Estimates, from a fitted model

# ML-estimated band gap [eV]; ML-estimated linear expansion coefficient [10⁻⁶ K⁻¹]; ML-estimated thermal conductivity κ [W/(m K)]
Mg3SeTe2 [Cc] = 3.4 4.8 4.28
Cl5P = 3.7 33.6 1.23
AsCl$_{12}$Cs$_{4}$In [Fm-3m] = 3.2 38.6 0.51
KSb$_{3}$Te$_{8}$ = 0.47 22.3 2.97
SrHf$_{0.43}$Sn$_{0.57}$O$_{3}$ = 4.5 7.2 3.93
Ti$_{0.7}$Ir$_{0.3}$O$_{2}$ = 1.0 6.2 6.2
Mn$_{0.09}$TePb$_{0.91}$ = 0.40 19.1 1.47
LiHgPS$_{4}$ = 2.9 13.9 1.07
GeSbBi$_{3}$S$_{7}$ = 1.2 13.6 0.66
AsNS = 2.6 15.9 7.4
Hf$_{0.7}$Zr$_{0.3}$O$_{2}$ = 5.2 6.4 5.1
Sr$_{1.98}$Ca$_{0.02}$NiMoO$_{6}$ = 2.1 11.1 2.78
Y$_{2}$Te$_{2}$S = 1.4 12.0 1.57
MnPb$_{2}$S$_{4}$ = 1.1 16.0 0.82
Ca0.9Hg0.1MoO4 = 4.2 14.3 3.08
Sm$_{2}$Sn$_{1.98}$Ge$_{0.02}$O$_{7}$ = 4.6 8.2 3.10